1. tetragonal inverse spinel Mg2SnO4: ML-r2SCAN+U and HSE06 largest harvesting figure 0.00 GPa
2. BiInO3 in Pna21: ML-r2SCAN largest harvesting figure 14.96 GPa
3. HfTh2Mg3Te9 in R3m: ML-r2SCAN+rVV10 and r2SCAN largest harvesting figure 0.34 GPa
4. Al2NAs in P1: ML-r2SCAN+rVV10 and r2SCAN largest harvesting figure 1.82 GPa